Estimates from a network trained on simulations for real and hypothetical materials (not calculations).

When WTaRu6 in P-6m2 is calculated with ML-DFT-r2SCAN, the spectral extent of optical hyperbolicity is 0.000 eV. We ran ML-DFT-r2SCAN on BaZnB3Ir5 in Cm and found that its K is 173 GPa.